# Approximate values from a learned model

With ML-r2SCAN+U, averaged at 300 K, we obtain for LiCdMnO4 (Imma) a direction-averaged hole mass of 2.34 m0.

With ML-RPBE, we obtain for RhPtCu(102) surface (P4/nmm) an adsorption energy of atomic hydrogen at the GGA-RPBE level of -0.41 eV.

Calculations on InAs0.625P0.375/AlAs0.625Sb0.375 on GaAs(001) with ML-HSE06+SOC (remark: this method failed a lab check) yield a VBM of InAs0.625P0.375 relative to AlAs0.625Sb0.375 of -0.01 eV.

With ML-r2SCAN+rVV10 with HSE06 band edges, we obtain for the NaBr (100) (Fm-3m)/InGaSb2 (112) (P-4m2) [zincblende (110)] heterojunction a VBM of NaBr relative to InGaSb2 of -2.90 eV.